Estimates from a network trained on simulations:

## junction between PbTiO3 and Ca0.5Pb0.5Sn0.75Ge0.25O3, strained to CaHfO3 (001)
an ML model of a dielectric-dependent hybrid + spin-orbit coupling results
remark: this method failed a lab check
electron barrier from the first layer into the second: 0.22 eV

## junction between β-Ga2O3 and β-(AlxGa1−x)2O3 (x = 0.625), strained to β-Al1.5Ga0.5O3 (−201)
an ML model of a dielectric-dependent hybrid + spin-orbit coupling results
remark: this method failed a lab check
electron barrier from the first layer into the second: 1.15 eV

## PbTiO3/LaAl0.75Y0.25O3 on SrGeO3(001)
an ML model of a dielectric-dependent hybrid + spin-orbit coupling results
remark: this method failed a lab check
electron barrier from the first layer into the second: 2.67 eV

## junction between Sr0.5Ca0.5Zr0.75Sn0.25O3 and CaSnO3, strained to NdScO3 (001)
an ML model of a dielectric-dependent hybrid + spin-orbit coupling results
remark: this method failed a lab check
electron barrier from the first layer into the second: -1.82 eV

## KNbO3/NaTaO3 on SrZr0.25Hf0.75O3(001)
an ML model of a dielectric-dependent hybrid + spin-orbit coupling results
remark: this method failed a lab check
electron barrier from the first layer into the second: 0.86 eV

## junction between β-(AlxGa1−x)2O3 (x = 0.125) and β-Sc1.5In0.25Lu0.25O3, strained to β-Al0.75In0.5Ga0.75O3 (−201)
an ML model of a dielectric-dependent hybrid + spin-orbit coupling results
remark: this method failed a lab check
electron barrier from the first layer into the second: 1.41 eV

## junction between LaxBi1−xLuO3 (x = 0.5) and SrHfxSn1−xO3 (x = 0.5), strained to NdScO3 (001)
an ML model of a dielectric-dependent hybrid + spin-orbit coupling results
remark: this method failed a lab check
electron barrier from the first layer into the second: 1.35 eV

## AgNb0.5Sb0.5O3/PbHf0.5Ti0.5O3 on SrHf0.5Ge0.5O3(001)
an ML model of a dielectric-dependent hybrid + spin-orbit coupling results
remark: this method failed a lab check
electron barrier from the first layer into the second: 0.53 eV

## junction between β-(AlxGa1−x)2O3 (x = 0.75) and β-AlxIn1−xGaO3 (x = 0.75), strained to β-Al0.75Ga1.25O3 (001)
an ML model of a dielectric-dependent hybrid + spin-orbit coupling results
remark: this method failed a lab check
electron barrier from the first layer into the second: -0.93 eV

## junction between LaGaO3 and BiGaxY1−xO3 (x = 0.5), strained to Ba0.5Pb0.5Zr0.5Sn0.5O3 (001)
an ML model of a dielectric-dependent hybrid + spin-orbit coupling results
remark: this method failed a lab check
electron barrier from the first layer into the second: -0.85 eV

## junction between PbHfxGe1−xO3 (x = 0.75) and SrSnO3, strained to Ba0.5Sr0.5Hf0.5Sn0.5O3 (001)
an ML model of a dielectric-dependent hybrid + spin-orbit coupling results
remark: this method failed a lab check
electron barrier from the first layer into the second: -0.66 eV

## β-AlIn0.25Ga0.75O3/β-AlIn0.5Ga0.5O3 on β-In0.5Ga1.5O3(001)
an ML model of a dielectric-dependent hybrid + spin-orbit coupling results
remark: this method failed a lab check
electron barrier from the first layer into the second: -0.27 eV